Estimates for ideal, clean interfaces

Crystal	Theory	Remark	Ideal work of separation [J/m²]
NdSb (100) [Fm-3m] on top of Ni3Si (100) [Pm-3m]	ML-predicted r²SCAN+rVV10	-	2.66
P63/mmc MnTe(0001) on P63mc CdS(11-20)	ML-predicted r²SCAN+rVV10	-	0.44
CaPtF6 (01-12) [R-3] on top of AgAlSe2 (103) [I-42d]	ML-predicted r²SCAN+rVV10	-	0.64
Fm-3m KCl(100) on I41/amd TbVO4(110)	ML-predicted r²SCAN+rVV10	-	0.38
TmAu (111) [Pm-3m] on top of CoPt (001) [P4/mmm]	ML-predicted r²SCAN+rVV10	-	3.68
Pm-3m CoGa(110) on Im-3m W(110)	ML-predicted r²SCAN+rVV10	-	4.67
Ta(110) on O-ended PtCoO2(01−11) (delafossite structure)	ML-predicted r²SCAN+rVV10	this method has passed no lab check, and failed one on pairs that react	4.49
Mo(110) on V2C(111) (ζ-Fe2N structure)	ML-predicted r²SCAN+rVV10	this method has passed no lab check, and failed one on pairs that react	4.52